1. TiMo2GaC2 (space group P63/mmc, hexagonal): ML-DFT-r2SCAN lateral contraction ratio ν 0.25
2. CuCrTe4 (space group P2/m, monoclinic): ML-r²SCAN+rVV10 lateral contraction ratio ν 0.25
3. Ca6SbAs3Se2 (space group C2/m, monoclinic): ML-r²SCAN+rVV10 lateral contraction ratio ν 0.23
4. MnLaRuSn (space group Fm-3m, cubic): ML-DFT-r2SCAN lateral contraction ratio ν 0.35